A fitted model's guesses

Pm-3m RuAl(100) on a R-3m Bi<sub>2</sub>Se<sub>3</sub>(0001) substrate / ML-r2SCAN+rVV10 with HSE06 band edges (remark: this method failed a lab check) / barrier height Φ<sub>Bn</sub> -0.57 eV
Pm-3m TmTl(100) on a Fm-3m KCl(100) substrate / ML-r2SCAN+rVV10 with HSE06 band edges (remark: this method failed a lab check; 4f levels left out) / barrier height Φ<sub>Bn</sub> 0.41 eV
Fm-3m Co(111) on I-42d MgGeAs2(110) / ML-r2SCAN+rVV10 with HSE06 band edges (remark: this method failed a lab check) / barrier height Φ<sub>Bn</sub> 0.54 eV
P6<sub>3</sub>/mmc Pr(0001) on an I-43d Bi<sub>4</sub>Ge<sub>3</sub>O<sub>12</sub>(100) substrate / ML-r2SCAN+rVV10 with HSE06 band edges (remark: this method failed a lab check; 4f levels left out) / barrier height Φ<sub>Bn</sub> 1.21 eV